# Predictions of a model fitted to DFT

ML-r2SCAN run on YMgPd6 intermetallic [#123] finished: elastic constant (C12) = 118 GPa
ML-r2SCAN run on Sr6MoPt [P-31c] finished: spin polarisation at Fermi level = -4 %
ML-r2SCAN+rVV10 run on P42/mnm RuO2(101) on R-3c Al2O3(01-12) finished: interface dipole = 0.1 eV
ML-r2SCAN+rVV10 run on CuZn (110) in contact with Pt2Si (101) (remark: this method failed a lab check) finished: work of adhesion (at most twice the metal's surface energy) = 2.8 J/m²
ML-r2SCAN run on copper gallium telluride (Cu3GaTe2) [#194] finished: magnetisation = 0.01 T
ML-r2SCAN run on TaCu2 intermetallic [#194] finished: interband ε2 (1.5 eV) = 37
ML-r2SCAN+U run on BaVO2(O2) [P-1] finished: volume = 16 Å³ per atom
ML-r2SCAN+rVV10 run on film of α-Ga (001) on rhombohedral MoS2 (0001) finished: interface dipole = -0.4 eV